VCoAg (P6_3/mmc) was studied in ML-r²SCAN, where its largest principal plasma frequency equals 3.75 eV.

GaPdMn2 (P4/mmm) was studied in ML-r²SCAN, where its largest principal plasma frequency equals 4.54 eV.

Within ML-r²SCAN, TcTiGe (P-62m) is found to have a largest principal plasma frequency of 3.16 eV.

In6PrBaGe3 (P-1) was studied in ML-r²SCAN, where its largest principal plasma frequency equals 3.75 eV.

Pd6Au2Fe (P-3) was studied in ML-r²SCAN, where its largest principal plasma frequency equals 4.63 eV.

PtLa2Sr8 (C2/m) was studied in ML-r²SCAN, where its largest principal plasma frequency equals 1.76 eV.

Within ML-r²SCAN, YSbCu (Cmcm) is found to have a largest principal plasma frequency of 4.52 eV.

SrY2Ga6 (P6/mmm) was studied in ML-r²SCAN, where its largest principal plasma frequency equals 4.05 eV.

Within ML-r²SCAN, GaZn2PtSr (Imm2) is found to have a largest principal plasma frequency of 6.00 eV.

Pd2In3Al3Mg12Sr12 (P-6m2) was studied in ML-r²SCAN, where its largest principal plasma frequency equals 2.90 eV.

Within ML-r²SCAN, InNi3Ba2Ge4 (P-4m2) is found to have a largest principal plasma frequency of 4.47 eV.

Within ML-r²SCAN, Zn2YCa (P4/mmm) is found to have a largest principal plasma frequency of 4.77 eV.

Within ML-r²SCAN, Al2NiSi4Ga3 (P-4m2) is found to have a largest principal plasma frequency of 5.46 eV.

Within ML-r²SCAN, ErCo2Sn4 (Pnma) is found to have a largest principal plasma frequency of 3.49 eV.

Within ML-r2SCAN+rVV10, Cu9ZrSb2Te10 (C2/m) is found to have a largest principal plasma frequency of 2.40 eV.

Within ML-r²SCAN, In3Nb12Sb (Pmmm) is found to have a largest principal plasma frequency of 3.07 eV.

Within ML-r²SCAN, La2Co4GeP3 (P-4m2) is found to have a largest principal plasma frequency of 3.82 eV.

Ta10Zn2Ga2Au3 (I4mm) was studied in ML-r²SCAN, where its largest principal plasma frequency equals 4.15 eV.

Within ML-r²SCAN, SrCoIrGe2Ru (Fmmm) is found to have a largest principal plasma frequency of 2.97 eV.

ZnNi3Mo2Ir6 (P4/mmm) was studied in ML-r²SCAN, where its largest principal plasma frequency equals 5.51 eV.

Within ML-r²SCAN, GaPt (C2/m) is found to have a largest principal plasma frequency of 6.13 eV.

Pd2SnGe2 (P4/nmm) was studied in ML-r²SCAN, where its largest principal plasma frequency equals 5.91 eV.

H3Rh2O6 (R-3) was studied in ML-r²SCAN, where its largest principal plasma frequency equals 1.10 eV.

Pt3Pd3In2 (P6_3/mmc) was studied in ML-r²SCAN, where its largest principal plasma frequency equals 4.18 eV.

Within ML-r2SCAN+U, Ag2ZnO4 (Cmcm) is found to have a largest principal plasma frequency of 2.49 eV.

Ni9Mg2Sc (R-3m) was studied in ML-r²SCAN, where its largest principal plasma frequency equals 3.84 eV.

Within ML-r2SCAN+U, AlFe2Ba3O9 (P-3m1) is found to have a largest principal plasma frequency of 1.98 eV.

Within ML-r²SCAN, NbPt12Al3 (P4/mmm) is found to have a largest principal plasma frequency of 3.13 eV.

Ir15Ag2Fe6Cr6Sr3 (Amm2) was studied in ML-r²SCAN, where its largest principal plasma frequency equals 2.57 eV.

ordered ScTe0.8S0.2 (I4/mmm) was studied in ML-r2SCAN+rVV10, where its largest principal plasma frequency equals 3.84 eV.

Au5Pt6Sn6Zn5Na2 (Immm) was studied in ML-r²SCAN, where its largest principal plasma frequency equals 5.33 eV.

Within ML-r²SCAN, BiMg5 (Pmmn) is found to have a largest principal plasma frequency of 6.20 eV.